Output of a DFT surrogate for real and hypothetical materials (not calculations)

With ML-HSE06, we obtain for glassy S-As-Te-Si (24 at.% As, 14 at.% Te and 5 at.% Si, balance S) (remark: a learned potential made the glass) an estimated E$_g$ excluding tail states of 2.27 eV.

Calculations on glassy Te-Si-O (cation ratio Te:Si = 59:41) with ML-r²SCAN (remark: a learned potential made the glass) yield a dielectric constant κ (static) of 12.2.

Calculations on AuGe$_2$BO$_6$ (space group C2) with ML-r2SCAN+U yield a B$_0$ of 55 GPa.

Calculations on melt-quenched amorphous Co-Bi-Si (18 at.% Bi and 9 at.% Si, balance Co) with ML-r²SCAN (remark: a learned potential made the glass) yield a density of 9.31 g cm⁻³.

With ML-r2SCAN+rVV10 with HSE06 band edges, we obtain for monolayer WS$_2$/CoSi$_2$(111) (remark: this method failed a lab check) a Schottky barrier height for electrons of 1.32 eV.

With ML-r²SCAN, we obtain for SmBa2 (space group Imma) a room-temperature resistivity of 109 μΩ·cm.

With ML-r²SCAN, we obtain for K$_2$Ce(BO$_3$)$_2$ (space group R$\bar{3}$m) an estimated E$_g$ of 1.75 eV.

Calculations on RbMo₆Se₈ (space group P2₁) with ML-HSE06 yield an estimated E$_g$ of 0.00 eV.

With ML-r2SCAN+U+rVV10, we obtain for Rb$_3$MnFeSO$_4$F$_7$ (space group P2$_1$/c) a shear modulus μ of 15.1 GPa.

Calculations on Zn$_2$N (space group Pnnm) with ML-HSE06 yield an estimated E$_g$ of 0.00 eV.

With ML-r2SCAN+rVV10 with HSE06 band edges, we obtain for a $\mathrm{Co_{Al}}$ center in Ag$_2$GaAlSe$_4$ (space group I$\bar{4}$) (remark: further charges may be stable) an ε(0/−) − E$_v$ of 0.67 eV.

Calculations on KTaO3 (space group Cmcm) with ML-HSE06 yield an electronic contribution to the dielectric constant of 3.94.